Estimates for ideal, clean interfaces

formula, theory, remark, work of separation [J/m²]
rutile-type IrO2(110)/fluorite-type PtIn2(110) junction, ML-r²SCAN+rVV10, -, 2.47
B32 LiGa(100)/hexagonal Be(0001) junction, ML-r²SCAN+rVV10, -, 1.82
tetragonal NbP(001)/tetragonal TaP(001) junction, ML-r²SCAN+rVV10, -, 6.73
Fm-3m PrH2(111) on P-3m1 Ti2O(0001), ML-r²SCAN+rVV10, -, 2.43
orthorhombic Ir2Si(010)/rhombohedral RbIO3(11-20) junction, ML-r²SCAN+rVV10, this method failed a lab check: work of separation, 1.06
NiAs-type RhTe(10-11)/Cu3Au-type NbIr3(110) junction, ML-r²SCAN+rVV10, -, 3.71
hexagonal Ti2GaC(0001)/tetragonal CoPt(001) junction, ML-r²SCAN+rVV10, -, 5.52
cubic YMg(110)/orthorhombic HfSi(001) junction, ML-r²SCAN+rVV10, -, 2.38
cubic LaZn(110)/cubic AlP(100) junction, ML-r²SCAN+rVV10, this method failed a lab check: work of separation, 2.2
rhombohedral CrBr3(0001)/B3 AlSb(110) junction, ML-r²SCAN+rVV10, -, 0.22
face-centered cubic Rh(100)/cubic Ni3Ge(111) junction, ML-r²SCAN+rVV10, -, 4.44
TaN(11-20) (P-62m)/cubic TaIr3(100) junction, ML-r²SCAN+rVV10, -, 3.89
Zr(0001) on In2O3(01−12) (corundum structure), ML-r²SCAN+rVV10, this method failed a lab check: a work of adhesion's change between two substrates, 4.64
P63/mmc Co(10-11) on P-3m1 BaMg2Bi2(10-11), ML-r²SCAN+rVV10, this method failed a lab check: work of separation, 1.5
orthorhombic Hf3AlN(010)/cubic perovskite RbCaF3(110) junction, ML-r²SCAN+rVV10, this method failed a lab check: work of separation, 1.1
I41/amd Sn(101) on R-3m Sr2NI(0001), ML-r²SCAN+rVV10, this method failed a lab check: work of separation, 0.23
I4/mmm ZrH2(101) on Im-3m Li(110), ML-r²SCAN+rVV10, -, 1.43
orthorhombic TiGe2(001)/cubic CuI(111)A junction, ML-r²SCAN+rVV10, this method failed a lab check: work of separation, 0.84
face-centered cubic Pt(100)/cation-ordered rock-salt Li3NbO4(100) junction, ML-r²SCAN+rVV10, this method failed a lab check: work of separation, 1.01
inverse perovskite Ti3AlN(100)/tetragonal Cu2S(101) junction, ML-r²SCAN+rVV10, this method failed a lab check: work of separation, 1.99
orthorhombic Ni2Si(101)/cubic SrCl2(111) junction, ML-r²SCAN+rVV10, this method failed a lab check: work of separation, 0.55
Pm-3m PrCd(111) on Im-3m Li(111), ML-r²SCAN+rVV10, -, 1.23
Pm-3m LaAlO3(100) on Pnma CaTiO3(010), ML-r²SCAN+rVV10, -, 2.89
hexagonal V2AlC(0001)/tetragonal YPO4(110) junction, ML-r²SCAN+rVV10, this method failed a lab check: work of separation, 1.7
cubic TiW(100) [bcc (100)]/trigonal IrGe4(0001) junction, ML-r²SCAN+rVV10, -, 4.18
face-centered cubic Au(111)/cubic Rb2Se(111) junction, ML-r²SCAN+rVV10, this method failed a lab check: work of separation, 0.45
Pb(001)–tugarinovite-structured MoO2(100) interface, ML-r²SCAN+rVV10, "this method has passed no lab check, and failed one on pairs that react", 0.66
cubic C(100)/orthorhombic PdS2(001) junction, ML-r²SCAN+rVV10, -, 2.04
cubic Laves phase MgCu2(111)/hexagonal Nd(0001) junction, ML-r²SCAN+rVV10, -, 2.4
tetragonal NbTe4(110)/cubic Ir(110) junction, ML-r²SCAN+rVV10, -, 2.41
cubic PtAl(100)/orthorhombic Ni2Si(101) junction, ML-r²SCAN+rVV10, -, 3.11
cubic TbHg(111)/tetragonal NbPd3(101) junction, ML-r²SCAN+rVV10, -, 3.66